Rough figures, taken from calculations and perturbed at random

approximate HSE06 predicts that C substituting for Al adjacent to Zr occupying one Al site in sapphire (Al2O3) (remark: C_Al–Zr_Al(0) has rearranged away from the named sites; C_Al–Zr_Al(-2) has rearranged away from the named sites; the host may rearrange around C_Al–Zr_Al(-2)) has a 0/-2 transition level relative to the CBM (downward) of 2.18 eV.
approximate HSE06 gives the S_O-Ta_Hf complex in monoclinic HfO2 in P21/c (remark: a level of S_O–Ta_Hf may be missing) a transition level below conduction band (0/-1) of 0.7 eV.
approximate HSE06 gives the Al_Si substitutional defect as a nearest neighbour of a single Al atom replacing Si in hafnon, HfSiO4 (remark: the host may rearrange around Al_Si–Al_Si(+1)) a ε(+1/0) measured down from the conduction band edge of 6.84 eV.
approximate HSE06 predicts that a vacancy on the zinc site in zinc-blende ZnS has a transition level below conduction band (0/-2) of 2.67 eV.
approximate HSE06 predicts that a complex of the O vacancy and substitutional Y on the Zr site at nearest-neighbour separation in monoclinic ZrO2 (remark: at or just beyond a band edge in HSE06) has a depth of the -1/-2 level below the CBM of 0.21 eV.
approximate HSE06 predicts that Sr substituting for Hf next to Ta at a Hf site in Hf0.5Zr0.5O2 in hafnia's polar orthorhombic form, with Hf and Zr in alternate (001) planes has a transition level below conduction band (-2/-3) of -0.22 eV.
approximate HSE06 gives substitutional N on the O site and Al at a site normally held by Si on neighbouring sites in orthorhombic Si2N2O a CBM-referenced depth of ε(-1/-2) of 2.75 eV.
approximate HSE06 predicts that a vacancy on the O site beside Na at a Zn site in wurtzite ZnO in P63mc has a transition level below conduction band (+1/-1) of 0.02 eV.